Estimated by a model fitted to DFT

| formula | functional | remark | work of separation [J/m²] |
|---|---|---|---|
| bcc Li(110) on cubic ZrIr₃(111) | surrogate r2SCAN+rVV10 | - | 2.71 |
| AgMg(110) deposited on spinel-structured ZnGa₂O₄(001) | surrogate r2SCAN+rVV10 | this method failed a lab check: a work of adhesion's change between two substrates | 1.28 |
| Pm-3m TbZn(100) on Pnma Ni2Si(101) | surrogate r2SCAN+rVV10 | - | 3.71 |
| cubic LaZn(110) on hexagonal MnBi(101̄0) | surrogate r2SCAN+rVV10 | - | 1.53 |
| rock-salt LiF(100) on cubic MgSe₂(100) | surrogate r2SCAN+rVV10 | - | 0.29 |
| hexagonal LaCu₂(101̄1) on rhombohedral BiFeO₃(112̄0) | surrogate r2SCAN+rVV10 | this method failed a lab check: work of separation | 2.61 |
| monoclinic Ta₂Se₃(101̄) on trigonal La₂O₂Se(0001) | surrogate r2SCAN+rVV10 | this method failed a lab check: work of separation | 0.82 |
| tetragonal Hf₂Ge(112) on cubic TbHg(111) | surrogate r2SCAN+rVV10 | - | 3.19 |
| rhombohedral SrSn₂As₂(0001) on trigonal BaMg₂Bi₂(0001) | surrogate r2SCAN+rVV10 | this method failed a lab check: work of separation | 0.45 |
| Pm-3n Mo3Ge(100) on Pnma LaBO3(101) | surrogate r2SCAN+rVV10 | this method failed a lab check: work of separation | 1.54 |
| I41/amd TiO2(101) on Fm-3m Cs2PbCl6(110) | surrogate r2SCAN+rVV10 | - | 0.32 |
| Cmcm ScGe2(010) on Fm-3m La(110) | surrogate r2SCAN+rVV10 | - | 2.82 |
| cubic SrPd₂(111) on fcc Al(100) | surrogate r2SCAN+rVV10 | - | 2.29 |
| I4/mmm NbGa3(001) on Fm-3m Ag(110) | surrogate r2SCAN+rVV10 | - | 2.02 |
| R-3m Y2C(10-14) on P-3m1 SrZn2P2(0001) | surrogate r2SCAN+rVV10 | this method failed a lab check: work of separation | 1.96 |
| orthorhombic PdSi(011) on hexagonal Nb₃Te₄(101̄0) | surrogate r2SCAN+rVV10 | - | 1.52 |